# Estimates from a network trained on simulations for materials that may not exist

Cr(110) on BaO-ended BaZrO3(001) (cubic perovskite structure) was studied in ML-r²SCAN+rVV10 with HSE06 band edges, where its electron barrier equals 1.04 eV.